| Compound | Symmetry | System | Theory | Ionization energy [eV] |
|---|---|---|---|---|
| Lu3O4F(021) | C2, #5 | - | ML-r2SCAN | 5.7 |
| Ba(OH)2·H2O(010) | Pmc21, #26 | - | ML-r2SCAN+rVV10 | 5.6 |
| SbSeI(021) | Pmmn, #59 | - | ML-r2SCAN+rVV10 | 5.7 |
| BeS | P63mc | (10-10) surface | ML-r2SCAN+rVV10 | 6.7 |
| BaBeF4(001) | I41/amd, #141 | - | ML-r2SCAN | 8.6 |
| Rb2GeCl4(20-1) | C2/m, #12 | - | ML-r2SCAN+rVV10 | 5.7 |
| Ca2Mg3ZnSb4(001) | P-1, #2 | - | ML-r2SCAN | 4.1 |
| Nb2Ge2O7 | R3m | (11-23) surface | ML-r2SCAN | 6.2 |